- amorphous Ge18As14S68: ML-hybrid DFT (HSE06) (remark: a learned potential made the glass) predicted electronic gap not counting tail states 3.07 eV
- HMg2 (C222): ML-DFT (r2SCAN) bulk resistivity at room temperature 9.2 μΩ cm
- amorphous Ge24Si11Se65: ML-r²SCAN+D3 (remark: a learned potential made the glass) predicted electronic gap not counting tail states 1.76 eV
- CsF6TiTl (P312): ML-DFT (r2SCAN) predicted band gap 4.30 eV